Surrogate-model predictions for known or invented materials:

Within ML-DFT-r2SCAN, a stack with a mixed oxide of cesium (50%) and thorium (50%) between amorphous SiO₂ and amorphous HfO₂ (remark: a learned potential made the glass; this method failed a lab check; the HfO2 is largely crystalline) is found to have a gate threshold voltage shift of -1.16 V.